Calculated results with some random noise added

{"formula": "SiC", "sg": "F-43m", "case": "interstitial antimony diffusion, 3C, charge +3", "xc": "approximate r2SCAN", "remark": "r2SCAN's barrier changed by -0.59 eV from the smaller supercell to the larger, so it may not be converged in the cell's size; In r2SCAN a form with the displaced host atom further from the guest, or the host further rearranged, lies up to 0.5 eV below the lowest compact form", "rate-limiting migration barrier (in all three dimensions) [eV]": 3.66}
{"formula": "BN", "sg": "P63/mmc", "case": "-1 state of interstitial F, hexagonal", "xc": "approximate HSE06", "hopping barrier for long-range diffusion (within the (0 0 1) plane) [eV]": 0.43}
{"formula": "SnO2", "sg": "P42/mnm", "case": "Cl(O) diffusing via V(O), q = +1, rutile", "xc": "approximate HSE06", "remark": "The lowest form has the vacancy as far from the guest as the definition allows, so they may repel, and be kept together only by the definition", "migration enthalpy (along [0 0 1]) [eV]": 3.19}
{"formula": "In2O3", "case": "S_O–V_O complex carrying total charge +2, bixbyite", "xc": "approximate HSE06", "migration barrier (in all three dimensions) [eV]": 2.32}
{"formula": "ZnTe", "case": "Ca_Zn-V_Zn pair carrying total charge -2, zinc-blende", "xc": "approximate r2SCAN", "energy barrier for diffusion (excluding formation) (in all three dimensions) [eV]": 1.48}
{"formula": "MoS2", "sg": "P63/mmc", "case": "interstitial F with charge -1, bulk 2H", "xc": "approximate r2SCAN", "remark": "r2SCAN's barrier changed by -0.11 eV from the smaller supercell to the larger, so it may not be converged in the cell's size", "kinetic barrier to long-range diffusion (within the (0 0 1) plane) [eV]": 1.15}
{"formula": "GeO2", "case": "Cl interstitial carrying total charge +1, α-quartz", "xc": "approximate r2SCAN", "energy barrier for diffusion (excluding formation) (along [0 0 1]) [eV]": 1.26}